Estimates only: a machine-learned model predicted what each named method would give, and no value below is a calculation or measurement. Some random noise has been added.

The ML-hybrid DFT (HSE06) value of the neutral-state binding energy for the first-neighbour pair formed by the Pd adatom and the N-on-S substitution in ML WS₂ is 2.6 eV.
Result for Sc(0001) deposited over 1.2e15 atoms/cm² of C on spinel-type MgAl₂O₄(001) (remark: not checked against measurements), ML-DFT (r2SCAN) level, relaxed interfacial work of separation: about 0.9 J m⁻².
For a system consisting of the Mg-Ba pair (MgGe–BaGe) in α-germanium, the ML-hybrid DFT (HSE06) binding energy (positive if they attract) (between neutral defects) is about 1.9 eV.
Q: What is the ML-hybrid DFT (HSE06) association energy (> 0 is attractive) for neutral pair from neutral constituents for C$_{\mathrm{i}}$–V$_{\mathrm{Ge}}$ in zinc-blende Si$_{0.5}$Ge$_{0.5}$ (F$\bar{4}$3m, No. 216, an ordered alloy)? A: about 3.34 eV.
ML-hybrid DFT (HSE06) puts the association energy for neutral pair from neutral constituents (isolated defects minus complex) for substitutional Ag neighboring substitutional Ta (Ag_Ge–Ta_Ge) in Ge at 1.2 eV.
For an Al–W defect pair (Al$_\text{i}$–W$_\text{i}$) in zinc-blende SiGe (alloy in an ordered configuration), the binding energy E$_{b}$ (> 0 is attractive) for neutral pair from neutral constituents at the ML-hybrid DFT (HSE06) level of theory is 0.8 eV.
Modelling the defect in Si made by adding the W interstitial to a vacancy with three S on neighbouring lattice sites (remark: all defects neutral) with ML-hybrid DFT (HSE06), one finds that the incremental interstitial binding energy is 1.9 eV.
Result for a substitutional C atom where ScPd₂Ga (relaxed from COD 1523491) meets Si(001) (remark: an idealized interface), ML-DFT (r2SCAN) level, segregation energy: -0.65 eV.
Going by ML-r2SCAN+rVV10, the interfacial work of separation for Ag(111) on wolframite-type InTaO₄(010) with 8.7e14 B atoms per square centimetre between them (remark: this method failed a lab check: a work of adhesion's change between two substrates) should be about 1.08 J m⁻².
For the interface segregation energy for the B interstitial at the Si(110) face beneath a layer of Er₃Si₅ (AlB2 type with ordered vacancies) (remark: an idealized interface), the ML-DFT (r2SCAN) value is -4.62 eV.
The table lists the ML-hybrid DFT (HSE06) binding energy (positive if they attract) (between neutral defects) for interstitial Pd next to interstitial W in diamond cubic Si (Fd-3m) as 0.7 eV.
